Rough figures, taken from calculations and perturbed at random

compound; symmetry; system; theory; remark; result
2H-AlN; -; B on Al's site next to B on Al's site; approximate HSE06; some electrons of B_Al–B_Al(-2) may be the host's own; transition level above valence band (0/-2) 5.41 eV
BAs; -; Al on B moving with a neighbouring V_B [-3], zinc-blende; approximate r2SCAN; The r2SCAN search in 216 sites also met a path whose top is at only about 3.4 eV; migration enthalpy (in all three dimensions) 3.77 eV
rock-salt TiC; -; F_int; approximate r2SCAN; -; kinetic barrier to long-range diffusion (in all three dimensions) 4.85 eV
4H-SiC; -; Cl substituting for C next to the Be-on-Si substitution; approximate HSE06; -; transition level above valence band (+1/0) 2.63 eV
2H-WS2; -; complex of molybdenum in place of one tungsten atom and the tungsten vacancy; approximate HSE06; "Mo_W–v_W(-3) may not be converged; v_W(-3) may not be converged"; fixed-charge binding energy (q = -3) 0.46 eV
InGaAs2; P-4m2; As-site Sb with an adjacent As vacancy carrying total charge +1, ordered zinc-blende; approximate r2SCAN; -; rate-limiting migration barrier (in all three dimensions) 2.98 eV
Hf0.5Zr0.5O2 in hafnia's polar orthorhombic form, with Hf and Zr in alternate (001) planes; -; interstitial H next to one Si atom in place of a host Hf atom; approximate HSE06; -; binding energy for all-neutral constituents 0.77 eV
fluorite CaF2; -; nearest-neighbour pair of an extra H atom between lattice sites and substitutional O on the F site; approximate HSE06; -; ε(+2/+1) referenced to the valence band edge 1.31 eV
wurtzite BeO; P63mc; nearest-neighbour pair of the F-on-O substitution and a vacant Be site; approximate HSE06; -; pair binding energy (F_O(+1) + v_Be(+1) → F_O–v_Be(+2)) 0.26 eV
hexagonal GaN; -; F at a site normally held by N directly beside As on the N sublattice; approximate HSE06; -; binding energy for all-neutral constituents 0.75 eV
crystalline InGaZnO4, with Ga and Zn ordered in rows; -; complex of the F_O substitutional defect and the Sn-on-Ga substitution at nearest-neighbour separation; approximate HSE06; -; binding energy at E_F = the valence band's top -0.74 eV
C; Fd-3m; Al_C-B_C pair; approximate HSE06; -; CBM-referenced depth of ε(0/-1) 2.65 eV